# Properties predicted by machine learning for real and hypothetical materials

crystal & symmetry & theory & Young's modulus (Y) [GPa] \\
\hline
Ca5LaAg6Ge5Ir2 & P4/mmm & ML-r2SCAN & 94 \\
LiSrB$_2$ & P4/mmm, tetragonal & ML-r2SCAN & 68 \\
ZrTiW & Imma & ML-r2SCAN & 103 \\
HfSnSe & P4/nmm, tetragonal & ML-r²SCAN+rVV10 & 139 \\